Estimated by a model fitted to DFT

formula  method  remark  work of separation [J/m²]
Ti2GaN(0001) [P63/mmc] grown on Fe3Al(100) [Fm-3m]  ML-r2SCAN+rVV10  -  4.43
MnPd(110) [P4/mmm] grown on BiF3(101) [Pnma]  ML-r2SCAN+rVV10  this method failed a lab check: work of separation  1.19
Fd-3m YNi2(110) on Pm-3m ScPt(110)  ML-r2SCAN+rVV10  -  2.98
NiB(111) [Cmcm] grown on CuAl(10-1) [C2/m]  ML-r2SCAN+rVV10  -  2.62
PaAs(100) [Fm-3m] grown on ZnS(110) [F-43m]  ML-r2SCAN+rVV10  this method failed a lab check: work of separation  0.86
Nb2AlC(0001) [P63/mmc] grown on MoS2(0001) [R3m]  ML-r2SCAN+rVV10  this method failed a lab check: work of separation  2.39
quartz-type SiO2(0001) covered by Ta(110)  ML-r2SCAN+rVV10  this method failed a lab check: a work of adhesion's change between two substrates  0.24
NbSe3(001) [P21/m] grown on TaO2(110) [P42/mnm]  ML-r2SCAN+rVV10  -  0.87
Co(10-11) [P63/mmc] grown on Ca2AsI(10-14) [R-3m]  ML-r2SCAN+rVV10  this method failed a lab check: work of separation  1.5
LaCuO3(01-12) [R-3c] grown on Na2S5(011) [Pnma]  ML-r2SCAN+rVV10  this method failed a lab check: work of separation  0.64
ZrSi2(001) [Cmcm] grown on V2C(110) [Pbcn]  ML-r2SCAN+rVV10  -  4.21
Y5Si3(0001) [P63/mcm] grown on Ag(110) [Fm-3m]  ML-r2SCAN+rVV10  -  2.5
Pmmn CuTe(001) on I4/mcm W2B(001)  ML-r2SCAN+rVV10  -  2.3
Al(100) [Fm-3m] grown on Y2C3(110) [I-43d]  ML-r2SCAN+rVV10  -  2.01
Al(110) [Fm-3m] grown on MgB9N(0001) [R-3m]  ML-r2SCAN+rVV10  this method failed a lab check: work of separation  1.97
YbPd(110) [Pm-3m] grown on MgB7(010) [Imma]  ML-r2SCAN+rVV10  this method failed a lab check: work of separation  2.87
YMg(100) [Pm-3m] grown on Zr5Si3(10-10) [P63/mcm]  ML-r2SCAN+rVV10  -  2.62
Ti2InN(0001) [P63/mmc] grown on Gd3BiO3(20-1) [C2/m]  ML-r2SCAN+rVV10  this method failed a lab check: work of separation  2.99
Lu(0001) [P63/mmc] grown on MgF2(100) [P42/mnm]  ML-r2SCAN+rVV10  this method failed a lab check: work of separation  1.17
La(0001) [P63/mmc] grown on Nb2B3(010) [Cmcm]  ML-r2SCAN+rVV10  -  2.97
Fd-3m TiW(110) [bcc (110)] on Fd-3m MgSc2S4(110)  ML-r2SCAN+rVV10  this method failed a lab check: work of separation  2.06
BaZnOS(010) [Cmcm] grown on InN(11-20) [P63mc]  ML-r2SCAN+rVV10  -  0.79
TmAu(110) [Pm-3m] grown on Co2Si(001) [Pnma]  ML-r2SCAN+rVV10  -  3.52
Y4C5(110) [Pbam] grown on HfO2(010) [Pbca]  ML-r2SCAN+rVV10  this method failed a lab check: work of separation  1.93
B6P(10-11) [R-3m] grown on Ba3MgNb2O9(01-11) [P-3m1]  ML-r2SCAN+rVV10  -  1.53
GaSb(110) [F-43m] grown on Cu2ZnSiS4(010) [Pmn21]  ML-r2SCAN+rVV10  -  0.56
I4/mmm Gd2BiO2(101) on I4/m Ti5Te4(110)  ML-r2SCAN+rVV10  -  1.33
CoPt(100) [P4/mmm] grown on CdF2(110) [Fm-3m]  ML-r2SCAN+rVV10  this method failed a lab check: work of separation  1.74
Tm(10-10) [P63/mmc] grown on LiBr(100) [Fm-3m]  ML-r2SCAN+rVV10  this method failed a lab check: work of separation  0.56
Te(10-10) [P3121] grown on CuGaO2(01-12) [R-3m]  ML-r2SCAN+rVV10  -  0.5
Fm-3m Cu(110) on I-42d CuInS2(110)  ML-r2SCAN+rVV10  this method failed a lab check: work of separation  1.53
Al(100) [Fm-3m] grown on Ba2HfS4(001) [I4/mmm]  ML-r2SCAN+rVV10  this method failed a lab check: work of separation  0.66